Approximate values from a learned model for possibly hypothetical materials (not calculations).

ML-hybrid DFT (HSE06) predicts that TeMoO4 (space group No. 2) has a net spin moment of 0.001 μ_B/atom.
ML-r2SCAN+U predicts that Ag2WTe4O12 (space group C2/c) has a vibrational Helmholtz energy A_vib at 200 K of 40.9 meV/atom.
ML-r2SCAN+rVV10 shifted to the HSE06 gap gives K2MgUTe4 (space group P2/m) a Δn at 589 nm of 0.45.
ML-HSE06+SOC predicts that the Al0.125Ga0.875P0.625Sb0.375/Al0.6875In0.3125P interface, coherently strained to (001)-oriented GaAs has a predicted Eg(first layer) of 1.40 eV.
ML-r2SCAN+rVV10 gives iron hafnium selenide (Fe2HfSe4) (space group No. 164) a vF,rms of 2.01 ×10⁵ m/s.
ML-hybrid DFT (HSE06) gives yttrium strontium vanadium oxide (Y4SrV3O12) (space group No. 2) a predicted smallest valence-to-conduction band separation at the same k-point of 1.84 eV.
ML-DFT (r2SCAN) predicts that the La-Zn-Co compound La8ZnCo2 (space group No. 71) has an Im ε_inter at ħω = 0.75 eV of 65.
ML-DFT (r2SCAN) predicts that Y4Sc2Br4O7 (space group No. 2) has a predicted hydrostatic deformation potential of the gap (dE_g/dlnV) of -0.33 eV.
ML-r2SCAN+rVV10 predicts that Ti2Te3Se (space group P-6m2) has a predicted fundamental gap including spin–orbit effects of 0.00 eV.
ML-DFT (r2SCAN) gives the V_Ga^{×} defect in BaSrGa2PdPt (space group No. 123) a change in net magnetic moment per vacancy of 0.003 Bohr magnetons.
ML-DFT (r2SCAN) predicts that TaFeGe2 (space group Immm) has an unsigned degree of spin polarisation at EF of 0.0 %.
ML-DFT (r2SCAN) predicts that copper cadmium tin sulfide (CuCd3Sn2S8) (space group No. 44) has an average phonon frequency of 184 cm-1.
ML-DFT (r2SCAN) gives lithium niobium iron phosphide (LiNbFe2P2) (space group No. 99) a single-crystal elastic constant C11 of 198 GPa.
ML-DFT (r2SCAN) gives the La-Fe-Co compound LaFeCo4 (space group No. 216) a ρ0 × λ of 15.4 ×10⁻¹⁶ Ω m².
ML-DFT (r2SCAN) predicts that nickel platinum silicide (NiPtSi2) (space group No. 11) has a TD derived from the average phonon frequency of 442 K.
ML-r2SCAN+U predicts that Lu6TiMn2Ni3O18 (space group No. 112) (at 300 K) has a constant-volume heat capacity of 2.88 MJ/(m³ K).